In<sub>2</sub>Ag<sub>2</sub>OS<sub>3</sub> (C2) was studied in ML-r2SCAN+rVV10 and r2SCAN, where its highest polar longitudinal frequency equals 530 cm-1.
Within ML-DFT (r2SCAN), praseodymium formate (R3m) is found to have a highest polar longitudinal frequency of 3059 cm-1.
Within ML-DFT (r2SCAN), ZrZnBi<sub>2</sub>O<sub>6</sub> (P2<sub>1</sub>) is found to have a highest polar longitudinal frequency of 691 cm-1.
Within ML-r2SCAN and HSE06, Ru<sub>2</sub>Sr<sub>4</sub>O<sub>9</sub> (P321) is found to have a highest polar longitudinal frequency of 746 cm-1.
Ti<sub>2</sub>Ba<sub>2</sub>Rb<sub>2</sub>C<sub>3</sub>O<sub>13</sub> (C2/m) was studied in ML-DFT (r2SCAN), where its highest polar longitudinal frequency equals 1578 cm-1.
SnAlAgTe<sub>4</sub> (I-4) was studied in ML-r2SCAN and r2SCAN+rVV10, where its highest polar longitudinal frequency equals 317 cm-1.
OsSr<sub>2</sub>Na<sub>8</sub>Br<sub>3</sub>O<sub>8</sub> (P2<sub>1</sub>/c) was studied in ML-r2SCAN and HSE06, where its highest polar longitudinal frequency equals 694 cm-1.
Within ML-r2SCAN+U+rVV10 and HSE06, CdMg<sub>7</sub>Cl<sub>16</sub> (C2/m) is found to have a highest polar longitudinal frequency of 371 cm-1.
Sr<sub>2</sub>GeSe<sub>3</sub>F<sub>2</sub> (Pnma) was studied in ML-DFT (r2SCAN), where its highest polar longitudinal frequency equals 396 cm-1.
Within ML-DFT (r2SCAN), AlGa<sub>2</sub>InS<sub>6</sub> (C2/c) is found to have a highest polar longitudinal frequency of 458 cm-1.
Within ML-r2SCAN+rVV10 and r2SCAN, Sn<sub>2</sub>ZnMgAs<sub>4</sub> (I-4) is found to have a highest polar longitudinal frequency of 312 cm-1.
ScY3S6 (P21/m) was studied in ML-DFT (r2SCAN), where its highest polar longitudinal frequency equals 379 cm-1.
Al<sub>2</sub>ScCOAs (R-3m) was studied in ML-DFT (r2SCAN), where its highest polar longitudinal frequency equals 770 cm-1.
YSc<sub>3</sub>O<sub>6</sub> (Cmc2<sub>1</sub>) was studied in ML-r2SCAN+U and HSE06, where its highest polar longitudinal frequency equals 737 cm-1.
Within ML-DFT (r2SCAN), BeMoO4 (Pm-3n) is found to have a highest polar longitudinal frequency of 1101 cm-1.
Within ML-r2SCAN+U and HSE06, CrMnGdSr<sub>3</sub>O<sub>8</sub> (Amm2) is found to have a highest polar longitudinal frequency of 780 cm-1.
Within ML-r2SCAN and r2SCAN+rVV10, In<sub>2</sub>ZnSe<sub>3</sub>Te (P1) is found to have a highest polar longitudinal frequency of 235 cm-1.
ScMg<sub>6</sub>BiO<sub>9</sub> (P2<sub>1</sub>/m) was studied in ML-r2SCAN+U and HSE06, where its highest polar longitudinal frequency equals 713 cm-1.
Within ML-r2SCAN+U and HSE06, MoHfBa<sub>2</sub>O<sub>6</sub> (I4/mmm) is found to have a highest polar longitudinal frequency of 742 cm-1.
MnBi<sub>4</sub>S<sub>7</sub> (C2/m) was studied in ML-DFT (r2SCAN), where its highest polar longitudinal frequency equals 307 cm-1.
La<sub>2</sub>BaO<sub>4</sub> (Pnma) was studied in ML-DFT (r2SCAN), where its highest polar longitudinal frequency equals 540 cm-1.
Within ML-r2SCAN+rVV10 and r2SCAN, Ba2P2Se6 (P21/c) is found to have a highest polar longitudinal frequency of 477 cm-1.
FeTi3TaO10 (Fdd2) was studied in ML-r2SCAN+U and HSE06, where its highest polar longitudinal frequency equals 875 cm-1.
Within ML-DFT (r2SCAN), Nd<sub>4</sub>Ge<sub>3</sub>O<sub>12</sub> (I-43d) is found to have a highest polar longitudinal frequency of 819 cm-1.